Estimates for ideal, clean interfaces

Nb<sub>3</sub>S<sub>4</sub>(10-10) (P6<sub>3</sub>/m)/Ta<sub>2</sub>N(10-10) (P-31m) was studied in surrogate r2SCAN+rVV10, where its separation work equals 2.1 J/m2.

Within surrogate r2SCAN+rVV10, La<sub>2</sub>O<sub>2</sub>Te(103) (I4/mmm)/RbLuSe<sub>2</sub>(10-14) (R-3m) is found to have a separation work of 1 J/m2.